Estimated by a model fitted to DFT

## 3C-SiC in F$\bar{4}$3m, cubic, vacancy-mediated vanadium diffusion on the C sublattice, doubly negative
ML-predicted HSE06 results
migration barrier: 4.26 eV

## θ-Al$_{2}$O$_{3}$ in C2/m, monoclinic, F hopping between interstitial positions, singly positive
estimated r²SCAN results
migration barrier: 1.35 eV

## TiO2 in I41/amd, Cl migration by the interstitial mechanism, anatase, charge +3
ML-predicted r²SCAN results
migration barrier: 1.34 eV

## rutile GeO$_{2}$ in P4$_{2}$/mnm, tetragonal, Br hopping between interstitial positions, singly negative
surrogate HSE06 results
migration barrier: 0.53 eV

## polar orthorhombic HfO$_{2}$ in Pca2$_{1}$, orthorhombic, Ba hopping between interstitial positions, doubly positive
ML-predicted r²SCAN results
migration barrier: 1.93 eV

## fluorite-type NiSi$_{2}$ in Fm$\bar{3}$m, cubic, vacancy-mediated Cd diffusion on the Si sublattice
ML-r²SCAN results
migration barrier: 1.81 eV

## bixbyite Y$_{2}$O$_{3}$ in Ia$\bar{3}$, cubic, Co hopping between interstitial positions, net charge 0
ML-estimated r²SCAN results
migration barrier: 0.76 eV

## ordered ferroelectric Hf$_{0.5}$Zr$_{0.5}$O$_{2}$ in Pc, monoclinic, Si hopping between interstitial positions, net charge 0
surrogate r²SCAN results
migration barrier: 1.25 eV

## rocksalt TaC in Fm$\bar{3}$m, cubic, vacancy-mediated Sn diffusion on the Ta sublattice
ML-estimated r²SCAN results
migration barrier: 4.94 eV

## rutile SnO$_{2}$ in P4$_{2}$/mnm, tetragonal, Ti hopping between interstitial positions, doubly positive
ML-HSE06 results
migration barrier: 1.24 eV

## rhombohedral YOF in R$\bar{3}$m, rhombohedral, Ti hopping between interstitial positions, singly positive
ML-HSE06 results
migration barrier: 1.9 eV

## β-Ga$_{2}$O$_{3}$ in C2/m, monoclinic, vacancy-mediated Mn diffusion on the Ga sublattice, doubly negative
surrogate r²SCAN results
migration barrier: 2.29 eV

## ZnS in F-43m, Pt migration by the interstitial mechanism, zinc-blende, charge 0
ML-predicted r²SCAN results
migration barrier: 0.8 eV

## zincblende InP in F$\bar{4}$3m, cubic, vacancy-mediated Mo diffusion on the In sublattice, net charge 0
estimated r²SCAN results
migration barrier: 2.07 eV

## zircon-type HfSiO$_{4}$ in I4$_{1}$/amd, tetragonal, Mo hopping between interstitial positions, net charge +6
ML-predicted HSE06 results
migration barrier: 1.47 eV

## fcc Rh in Fm$\bar{3}$m, cubic, vacancy-mediated N diffusion on the Rh sublattice
ML-predicted r²SCAN results
migration barrier: 1.46 eV

## zincblende GaP in F$\bar{4}$3m, cubic, vacancy-mediated Te diffusion on the P sublattice, doubly negative
surrogate r²SCAN results
migration barrier: 3.36 eV

## zincblende AlAs in F$\bar{4}$3m, cubic, Au hopping between interstitial positions, singly positive
estimated r²SCAN results
migration barrier: 0.44 eV

## zircon-type ZrSiO$_{4}$ in I4$_{1}$/amd, tetragonal, vacancy-mediated Te diffusion on the O sublattice, doubly positive
estimated r²SCAN results
migration barrier: 3.18 eV

## orthorhombic NiSi in Pnma, orthorhombic, vacancy-mediated Ti diffusion on the Si sublattice
ML-estimated r²SCAN results
migration barrier: 1.75 eV

## YF3 in Pnma, Sr migration by the interstitial mechanism, orthorhombic, charge +2
ML-predicted HSE06 results
migration barrier: 1.6 eV

## α-quartz SiO$_{2}$ in P3$_{2}$21, trigonal, vacancy-mediated Br diffusion on the O sublattice, singly positive
surrogate HSE06 results
migration barrier: 5 eV

## garnet Y$_{3}$Al$_{5}$O$_{12}$ in Ia$\bar{3}$d, cubic, Cu hopping between interstitial positions, net charge 0
ML-estimated HSE06 results
migration barrier: 0.35 eV

## wurtzite AlN in P6$_{3}$mc, hexagonal, vacancy-mediated Na diffusion on the Al sublattice, net charge -5
estimated HSE06 results
migration barrier: 2.58 eV